Estimated by a model fitted to DFT

1. zinc-blende GaP (space group F-43m), Be on Ga's site next to Sr on Ga's site: estimated HSE06 pair binding energy for n-type limit, EF = Ec (positive means attraction) -0.09 eV
2. argutite (germanium dioxide), Y–C complex (Y_Ge–C_O): ML-estimated HSE06 pair binding energy for C_O^2+ + Y_Ge^- ⇌ (C_O–Y_Ge)^+ (positive means attraction) 1.44 eV
3. zircon-type hafnium silicate, Co–B complex (Co_i–B_Si): ML-predicted HSE06 pair binding energy for B_Si^0 + Co_i^2+ ⇌ (B_Si–Co_i)^2+ (positive means attraction) 2.26 eV
4. gallium antimonide, Mn–Mn complex (Mn_i–Mn_i): estimated HSE06 pair binding energy for Mn_i^0 + Mn_i^+ ⇌ (Mn_i–Mn_i)^+ (positive means attraction) 0.6 eV
5. zinc-blende silicon carbide, Cu–B complex (Cu_i–B_C): ML-estimated HSE06 pair binding energy for B_C^0 + Cu_i^+ ⇌ (B_C–Cu_i)^+ (positive means attraction) 0.87 eV
6. tungstenite (tungsten disulfide) (space group #194), O–Sr complex (O_i–Sr_W): ML-HSE06 pair binding energy for Sr_W^0 + O_i^0 ⇌ (Sr_W–O_i)^0 (positive means attraction) 1.07 eV
7. cubic diamond (carbon), Cl–Al complex (Cl_i–Al_C): ML-estimated HSE06 pair binding energy for Al_C^- + Cl_i^0 ⇌ (Al_C–Cl_i)^- (positive means attraction) 0.79 eV
8. silicon, Mn–Co complex (Mn_i–Co_i): estimated HSE06 pair binding energy for Co_i^0 + Mn_i^0 ⇌ (Co_i–Mn_i)^0 (positive means attraction) 0.75 eV